ML-r²SCAN gives LaAlTeO6 (P-31c) (remark: without LO-TO splitting) a maximum zone-center phonon frequency (no LO-TO splitting) of 764 cm⁻¹.